Values estimated by a neural network for known or invented materials (not calculations).

When tetragonal Bi2 Br1 La1 O4 (P4/mmm, #123) (evaluated at temperature T = 300 K) is calculated with ML-r2SCAN, the isotope-pure lattice thermal conductivity (LTC) is 5 W/(m·K). We ran ML-r2SCAN on triclinic Bi1 Gd2 La2 O7 (P1, #1) and found that its isotropic average of the lattice thermal conductivity tensor at 300 K without isotopic disorder (phonon Boltzmann equation, r2SCAN meta-GGA) is 2.5 W/(m·K).